A fitted model's guesses for materials that may not exist

ML-PBEsol+U predicts that triclinic Na4Se7 (No. 2) has a static dielectric constant κ of 11.8. ML-r²SCAN predicts that tetragonal LaYZn2O2S2 (No. 99) has a static dielectric constant κ of 21.0. ML-r2SCAN and r2SCAN+rVV10 predicts that triclinic Pb2S5 (No. 1) has a static dielectric constant κ of 42.2. ML-r2SCAN+U and HSE06 gives monoclinic NbMoO2Br4 (No. 15) a static dielectric constant κ of 10.4. ML-GGA-PBEsol predicts that monoclinic Y2TiO5 (No. 14) has a static dielectric constant κ of 15.1. ML-r2SCAN and r2SCAN+rVV10 gives monoclinic SmYBi6S12 (No. 11) a static dielectric constant κ of 41.6. ML-r2SCAN+U, with HSE06's ε∞ predicts that monoclinic La2AlHfO6 (No. 14) has a static dielectric constant κ of 25.0. ML-PBE0 predicts that monoclinic dilithium hexafluorozirconate (No. 14) has a static dielectric constant κ of 8.8. ML-r²SCAN gives hexagonal Bi3(WO6)(BO3) (No. 173) a static dielectric constant κ of 33.5. ML-r²SCAN predicts that tetragonal Ra2CuScO4 (No. 123) has a static dielectric constant κ of 18.4. ML-r2SCAN and r2SCAN+rVV10 predicts that Cs2KNaSe2 (Ibam) has a static dielectric constant κ of 7.5. ML-HSE gives tetragonal Ba3LaBiO8 (No. 128) a static dielectric constant κ of 24.8. ML-r2SCAN+U and HSE06 predicts that monoclinic CsAlF3 (No. 15) has a static dielectric constant κ of 6.42. ML-r2SCAN and PBEsol+U gives orthorhombic Cu2MnSnS4 (copper manganese tin sulfide) (No. 31) a static dielectric constant κ of 11.7. ML-r2SCAN+U and HSE06 gives Ba2HfVO6 (C2/m) a static dielectric constant κ of 48.6. ML-PBEsol+U gives BaCuFeO3 (Ima2) a static dielectric constant κ of 15.8.